Approximate values: calculated results with some random noise added.

The association energy (energy released on pairing) for neutral pair from neutral constituents that approximate HSE06 hybrid DFT assigns to Ca on Zr's site next to Ta on Zr's site in monoclinic ZrO2 (P21/c) (remark: the host may rearrange around Ca_Zr(0)) is about 2.96 eV.
Property: association energy (energy released on pairing) for neutral pair from neutral constituents; system: the Zn(Al)-C(O) associate in alpha-aluminium oxide; approximate HSE06 hybrid DFT value: about 3.02 eV.
Evaluating the association energy (energy released on pairing) for neutral pair from neutral constituents for the Y(Zr)-Sc(Zr) associate in monoclinic zirconium oxide (remark: the host may rearrange around Sc_Zr–Y_Zr(0)) with approximate HSE06 hybrid DFT gives about 1.38 eV.
Within approximate HSE06 hybrid DFT, the association energy (energy released on pairing) for neutral pair from neutral constituents for Ge on Si's site next to Mg on Si's site in beta-Si3N4 (P63/m) comes to about -0.02 eV.
We report the approximate HSE06 hybrid DFT association energy (energy released on pairing) for neutral pair from neutral constituents for the Sb(Si)-P(Si) associate in zinc-blende SiGe (an ordered alloy) (remark: P_Si(+1) can rearrange into a lower defect) as -0.39 eV.
The association energy (energy released on pairing) for neutral pair from neutral constituents that approximate HSE06 hybrid DFT assigns to the Ga(Hf)-Ga(Hf) associate in monoclinic hafnium zirconate (HfZrO₄) (Pc, no. 7, an ordered alloy) (remark: the host may rearrange around Ga_Hf–Ga_Hf(0)) is 1.1 eV.
The approximate HSE06 hybrid DFT number for the association energy (energy released on pairing) for neutral pair from neutral constituents of the Fᵢ-Ga(Ge) associate in α-germanium is about 0.6 eV.
